Neural-network predictions for real and hypothetical materials

Within ML-r2SCAN+rVV10, monoclinic ordered K0.5Na0.5HoSe2 (#12) is found to have an electron mass (along c) of 0.68 m_e. monoclinic C3H10NO5P (#14) was studied in ML-r2SCAN+rVV10, where its electron mass (along c) equals 2.9 m_e. NaBa3SbO6 (R-3c) was studied in ML-r2SCAN, where its electron mass (along c) equals 0.45 m_e. KBa4AuS4 (I4/mmm) was studied in ML-r2SCAN, where its electron mass (along c) equals 2.33 m_e. Within ML-r2SCAN, CeNiO3 (R3m) is found to have an electron mass (along c) of 16.3 m_e. Within ML-r2SCAN, RbMgAlS3 (Cmcm) is found to have an electron mass (along c) of 0.43 m_e. hexagonal Zr8P2S27 (#174) was studied in ML-r2SCAN+rVV10, where its electron mass (along c) equals 2.00 m_e. Within ML-r2SCAN, tetragonal Cs3Sr2F7 (#139) is found to have an electron mass (along c) of 0.56 m_e. Within ML-r2SCAN, orthorhombic MgPdSe3 (#20) is found to have an electron mass (along c) of 0.43 m_e. K5Na5Ge5Br12Cl18 (P-1) was studied in ML-r2SCAN+rVV10, where its electron mass (along c) equals 0.86 m_e. Sr2Mn2O4S (Pnma) was studied in ML-r2SCAN, where its electron mass (along c) equals 1.96 m_e. Within ML-r2SCAN, rhombohedral AgSnF6 (#148) is found to have an electron mass (along c) of 8.3 m_e. Within ML-r2SCAN, trigonal LiTl2TcH6 (#164) is found to have an electron mass (along c) of 0.58 m_e. Within ML-r2SCAN, trigonal KAgInF6 (#163) is found to have an electron mass (along c) of 33 m_e. trigonal Fr2SF6 (#164) was studied in ML-r2SCAN, where its electron mass (along c) equals 2.61 m_e. orthorhombic GdAgTiS4 (#74) was studied in ML-r2SCAN, where its electron mass (along c) equals 0.84 m_e.